These calculated values have been blurred a little, so none is exact.

Approximate r2SCAN (VASP, relaxed, spin orbit: False) puts the segregation energy relative to the bulk for a-Ti₀.₅₀(Si,Ge)0.50/Si₀.₅Ge₀.₅ interface model 15 with Sb_Ge in plane 3 (site 4, first shell of 2 Ge and 2 Si) at about -1.16 eV.
The entry for the sulfur dopant replacing silicon at film site 11, next to 7 Ti and 2 Si atoms, in sample 7 of an amorphous Ti₀.₅₀Si₀.₅₀ contact to silicon records the approximate HSE06 + spin-orbit coupling segregation energy relative to the bulk as -2.60 eV.
Entry for As for Si in plane 5 (site 1, with 4 Si as neighbours) at a contact of amorphous Pt0.50Si0.50 on Si, sample 3: approximate HSE06 + spin-orbit coupling segregation energy relative to the bulk = -0.66 eV.
With exchange and correlation described by approximate HSE06 + spin-orbit coupling, the segregation energy relative to the bulk for Ga substituting for Si in atomic plane 2 of the interface between amorphous Ti₀.₅₀(Si,Ge)0.50 and Si₀.₅Ge₀.₅ (site 1, coordinated by 3 Ge and 1 Si, sample 4) is about -1.13 eV.
For the segregation energy relative to the bulk of the Ge-site In impurity in the amorphous overlayer of the Ti₀.₅₀(Si,Ge)0.50/Si₀.₅Ge₀.₅ contact (wide sample #4, site #15, neighbors Ti ×5, Ge ×2, Si ×2), approximate r2SCAN (Ansatz, on VASP's structure) yields about -0.24 eV.
For the S-doped a-Ti₀.₆₂(Si,Ge)0.38/Si₀.₅Ge₀.₅ contact (sample 3, dopant on Ge site 3 in plane 3, next to 1 Ti, 1 Ge and 2 Si), we find the approximate r2SCAN (Ansatz, on VASP's structure) segregation energy relative to the bulk to be -2.1 eV.
Applied to B for Si in plane 2 (site 2, with 4 Si as neighbours) at a contact of amorphous Ni0.50Si0.50 on Si, sample 3, approximate r2SCAN (VASP, unrelaxed, k points: 2) gives the segregation energy relative to the bulk as -0.19 eV.
The value we adopt for the approximate r2SCAN (VASP, relaxed) segregation energy relative to the bulk of As for Si in plane 5 (site 1, with 4 Si as neighbours) at a contact of amorphous Ti0.50Si0.50 on Si, sample 3 is about -0.1 eV.
Checked the approximate r2SCAN (Ansatz, on VASP's structure) segregation energy relative to the bulk for the phosphorus dopant replacing silicon at film site 3, next to 3 Y and 3 Si atoms, in sample 4 of an amorphous Y₀.₃₃Si₀.₆₇ contact to silicon and got about -0.86 eV.
The approximate HSE06 (Ansatz, unrelaxed) functional places the segregation energy relative to the bulk for Si₀.₅Ge₀.₅ contacted by amorphous Ti₀.₅₀(Si,Ge)0.50 (wide sample 6) with As in place of Ge at site 6 of plane 4 (neighboring atoms: 2 Ge, 2 Si) at -0.94 eV.
If you need the segregation energy relative to the bulk for Sn for Si in plane 4 (site 1, with 4 Si as neighbours) at a contact of amorphous Mo0.33Si0.67 on Si, sample 3, approximate r2SCAN (VASP, relaxed, k points: 4, spin orbit: False) gives about 0.46 eV.
Note on As for Si in the film (site 13, with 6 Ti and 2 Si as neighbours) at a contact of amorphous Ti0.50Si0.50 on Si, sample 6: segregation energy relative to the bulk with approximate r2SCAN (VASP, unrelaxed, k points: 2) is about -0.57 eV.
For the segregation energy relative to the bulk of P for Si in the film (site 2, with 1 Ti, 2 Ge and 2 Si as neighbours) at a contact of amorphous Ti0.50(Si,Ge)0.50 on Si0.5Ge0.5, sample 15, approximate r2SCAN (VASP, unrelaxed, k points: 4) yields -0.61 eV.
Within approximate HSE06 + spin-orbit coupling, the segregation energy relative to the bulk for S substituting for Si in the film (site 8, 5 Ti and 4 Si neighbors) of the amorphous Ti₀.₅₀Si₀.₅₀/Si contact (wide sample 10) comes to about -1.6 eV.
The entry for P for Si in plane 5 (site 1, with 4 Si as neighbours) at a contact of amorphous Ti0.33Si0.67 on Si, sample 1 records the approximate r2SCAN (VASP, unrelaxed, cells: 4) segregation energy relative to the bulk as -0.89 eV.
Checked the approximate r2SCAN (Ansatz, on VASP's structure) segregation energy relative to the bulk for Si₀.₅Ge₀.₅ contacted by amorphous Ti₀.₅₀(Si,Ge)0.50 (wide sample 6) with As in place of Ge at site 6 of plane 4 (neighboring atoms: 2 Ge, 2 Si) and got -0.5 eV.
